Calculated results with some random noise added

Within approximate HSE06 hybrid DFT, Zr on Hf's site next to Zr on Hf's site in monoclinic HfO2 (P21/c) is found to have a binding energy (positive if they attract) (Zr_Hf(0) + Zr_Hf(0) → Zr_Hf–Zr_Hf(0)) of -0.55 eV. Within approximate r2SCAN meta-GGA, diffusion of the In(Ga)-Va(Ga) complex in wurtzite GaN (#186) (q=-3) is found to have a migration barrier (within the (0 0 1) plane) of 2.39 eV. Within approximate HSE06 hybrid DFT, a nitrogen interstitial paired with an oxygen interstitial in diamond cubic Si (#227) is found to have a binding energy (positive if they attract) (N_i(+1) + O_i(0) → N_i–O_i(+1)) of 1.62 eV. Within approximate HSE06 hybrid DFT, germanium substituting for zirconium paired with yttrium substituting for zirconium in monoclinic ZrO2 (#14) is found to have a transition level above valence band (-1/-3) of 4.3 eV. Aluminum substituting for zinc paired with magnesium substituting for zinc in InGaZnO4 (#10) (an ordered alloy) was studied in approximate HSE06 hybrid DFT, where its binding energy (positive if they attract) (Al_Zn(+1) + Mg_Zn(0) → Al_Zn–Mg_Zn(+1)) equals -0.05 eV. A nitrogen-on-boron antisite defect paired with a nitrogen-on-boron antisite defect in h-BN was studied in approximate HSE06 hybrid DFT, where its binding energy (positive if they attract) (N_B(0) + N_B(+1) → N_B–N_B(+1)) equals 0.37 eV. Within approximate HSE06 hybrid DFT, carbon substituting for silicon paired with hafnium substituting for silicon in beta-Si3N4 (#176) is found to have a binding energy (positive if they attract) (C_Si(-1) + Hf_Si(0) → C_Si–Hf_Si(-1)) of 1 eV. Beryllium substituting for gallium paired with nitrogen substituting for oxygen in beta-Ga2O3 (#12) was studied in approximate HSE06 hybrid DFT (remark: Be_Ga–N_O(+4) has rearranged away from the named sites; Be_Ga–N_O(+4) may not be converged; the host may rearrange around Be_Ga–N_O(+3); the host may rearrange around Be_Ga–N_O(+4)), where its transition level above valence band (+4/+3) equals 1.67 eV. A carbon-on-silicon antisite defect paired with a vacant silicon site in 4H-SiC (#186) was studied in approximate HSE06 hybrid DFT (remark: C_Si–v_Si(+1) can rearrange into a lower defect; C_Si–v_Si can rearrange into a lower defect; v_Si can rearrange into a lower defect), where its binding energy (positive if they attract) (Fermi level at the valence band's top) equals 0.8 eV. Within approximate HSE06 hybrid DFT, Ga on Al's site next to a vacancy of O in α-Al2O3 (R-3c) is found to have a transition level above valence band (0/-1) of 7.19 eV. Within approximate HSE06 hybrid DFT, Ge on Si's site next to S on O's site in alpha-quartz SiO2 (P3221) is found to have a binding energy (positive if they attract) (Ge_Si(0) + S_O(0) → Ge_Si–S_O(0)) of 0.19 eV. Be on Al's site next to C on N's site in wurtzite AlN (P63mc) was studied in approximate HSE06 hybrid DFT, where its transition level below conduction band (0/-1) equals 3.97 eV. Within approximate HSE06 hybrid DFT, strontium substituting for hafnium in ordered Hf0.5Zr0.5O2 (#7) (an ordered alloy) (remark: the host may rearrange around Sr_Hf(+2); the host may rearrange around Sr_Hf(+1)) is found to have a transition level above valence band (+2/+1) of 0.72 eV. Diffusion of the S(O)-Va(O) complex in rhombohedral LaAlO3 (#167) (q=+2) was studied in approximate HSE06 hybrid DFT, where its migration barrier (in all three dimensions) equals 1.11 eV.